{"formula": "MgZn3O4", "sg": "Pmn21", "case": "interstitial H, in the growth that favours it most", "xc": "ML-r2SCAN with HSE06 band edges", "remark": "further charges may be stable", "ΔHf (EF = E_VBM + Eg/2) [eV]": 0.64}
{"formula": "Ga2SbTe4", "sg": "#126", "case": "nitrogen replacing tellurium, in the growth that favours it most", "xc": "ML-r2SCAN+rVV10 with HSE06 band edges", "remark": "further charges may be stable", "ΔHf (EF = E_VBM + Eg/2) [eV]": 2.24}
{"formula": "TlRb2AsO3", "sg": "#198", "case": "rubidium on the thallium site, in the growth that favours it most", "xc": "ML-r2SCAN with HSE06 band edges", "remark": "further charges may be stable", "ΔHf (EF = E_VBM + Eg/2) [eV]": 0.30}
{"formula": "AlTlGeS3", "sg": "#11", "case": "phosphorus replacing sulfur, in the growth that favours it most", "xc": "ML-r2SCAN with HSE06 band edges", "remark": "further charges may be stable", "ΔHf (EF = E_VBM + Eg/2) [eV]": 0.25}
{"formula": "Ge", "sg": "#63", "case": "substitutional gallium impurity, in the growth that favours it most", "xc": "ML-r2SCAN with HSE06 band edges", "remark": "further charges may be stable", "ΔHf (EF = E_VBM + Eg/2) [eV]": -0.06}
{"formula": "Zn2TiO4", "sg": "I-42d", "case": "Al on Ti's site", "xc": "an ML model of the study of a defect (r2SCAN, against HSE06's band edges)", "remark": "further charges may be stable", "energy of formation of the defect with the Fermi energy at the gap centre, in the growth limit that favours it [eV]": 0.69}
{"formula": "CuNb2SiO8", "sg": "#9", "case": "tin interstitial", "xc": "an ML model of the study of a defect (r2SCAN, against HSE06's band edges)", "remark": "further charges may be stable", "energy of formation of the defect with the Fermi energy at the gap centre, in the growth limit that favours it [eV]": 1.66}
{"formula": "MgPTe3", "sg": "#148", "case": "hydrogen interstitial", "xc": "an ML model of the study of a defect (r2SCAN+rVV10, against HSE06's band edges)", "remark": "further charges may be stable", "energy of formation of the defect with the Fermi energy at the gap centre, in the growth limit that favours it [eV]": 1.56}
{"formula": "HgCu2SiTe2Se2", "sg": "#5", "case": "calcium interstitial", "xc": "an ML model of the study of a defect (r2SCAN+rVV10, against HSE06's band edges)", "remark": "further charges may be stable", "energy of formation of the defect with the Fermi energy at the gap centre, in the growth limit that favours it [eV]": 2.56}
{"formula": "In2Sr2O5", "sg": "#12", "case": "sodium replacing strontium, in the growth that favours it most", "xc": "ML-r2SCAN with HSE06 band edges", "remark": "further charges may be stable", "ΔHf (EF = E_VBM + Eg/2) [eV]": 0.53}
{"formula": "In3AsP2", "sg": "Imm2", "case": "P vacancy, in the growth that favours it most", "xc": "ML-r2SCAN+rVV10 with HSE06 band edges", "remark": "further charges may be stable", "ΔHf (EF = E_VBM + Eg/2) [eV]": 1.79}
{"formula": "AgCuIn2S4", "sg": "Fmmm", "case": "In on Cu's site, in the growth that favours it most", "xc": "ML-r2SCAN with HSE06 band edges", "remark": "further charges may be stable", "ΔHf (EF = E_VBM + Eg/2) [eV]": 0.41}
{"formula": "GaN", "sg": "F-43m", "case": "Si on Ga's site", "xc": "an ML model of the study of a defect (r2SCAN, against HSE06's band edges)", "remark": "further charges may be stable", "energy of formation of the defect with the Fermi energy at the gap centre, in the growth limit that favours it [eV]": -0.64}
{"formula": "Sr3N2", "sg": "#206", "case": "strontium self-interstitial, in the growth that favours it most", "xc": "ML-r2SCAN with HSE06 band edges", "remark": "further charges may be stable", "ΔHf (EF = E_VBM + Eg/2) [eV]": 1.08}
{"formula": "Al2Te3", "sg": "I41md", "case": "Ni on Al's site, in the growth that favours it most", "xc": "ML-r2SCAN+rVV10 with HSE06 band edges", "remark": "further charges may be stable", "ΔHf (EF = E_VBM + Eg/2) [eV]": 0.85}
{"formula": "Ba2TeF2", "sg": "#146", "case": "promethium replacing barium, in the growth that favours it most", "xc": "ML-r2SCAN with HSE06 band edges", "remark": "further charges may be stable", "ΔHf (EF = E_VBM + Eg/2) [eV]": -0.11}
{"formula": "Fe2WP12", "sg": "#60", "case": "nitrogen replacing phosphorus, in the growth that favours it most", "xc": "ML-r2SCAN with HSE06 band edges", "remark": "further charges may be stable", "ΔHf (EF = E_VBM + Eg/2) [eV]": 2.47}
{"formula": "LuBi3O6", "sg": "R-3", "case": "Mg on Lu's site, in the growth that favours it most", "xc": "ML-r2SCAN with HSE06 band edges", "remark": "further charges may be stable", "ΔHf (EF = E_VBM + Eg/2) [eV]": -0.54}
{"formula": "Zn7MgTe8", "sg": "#216", "case": "vacant zinc site, in the growth that favours it most", "xc": "ML-r2SCAN+rVV10 with HSE06 band edges", "remark": "further charges may be stable", "ΔHf (EF = E_VBM + Eg/2) [eV]": 0.45}
{"formula": "YB3O6", "sg": "#72", "case": "oxygen self-interstitial, in the growth that favours it most", "xc": "ML-r2SCAN with HSE06 band edges", "remark": "further charges may be stable", "ΔHf (EF = E_VBM + Eg/2) [eV]": 0.15}
{"formula": "GeS", "sg": "#62", "case": "ruthenium replacing germanium, in the growth that favours it most", "xc": "ML-r2SCAN+rVV10 with HSE06 band edges", "remark": "further charges may be stable", "ΔHf (EF = E_VBM + Eg/2) [eV]": 2.13}
{"formula": "Si2Se3S", "sg": "Cm", "case": "As on Si's site, in the growth that favours it most", "xc": "ML-r2SCAN+rVV10 with HSE06 band edges", "remark": "further charges may be stable", "ΔHf (EF = E_VBM + Eg/2) [eV]": 1.18}
{"formula": "ZrO2", "sg": "#14", "case": "yttrium replacing zirconium", "xc": "an ML model of the study of a defect (r2SCAN, against HSE06's band edges)", "remark": "further charges may be stable", "energy of formation of the defect with the Fermi energy at the gap centre, in the growth limit that favours it [eV]": 0.08}
{"formula": "AgInMgHfBa2Se7", "sg": "#8", "case": "indium on the magnesium site, in the growth that favours it most", "xc": "ML-r2SCAN+rVV10 with HSE06 band edges", "remark": "further charges may be stable", "ΔHf (EF = E_VBM + Eg/2) [eV]": 0.12}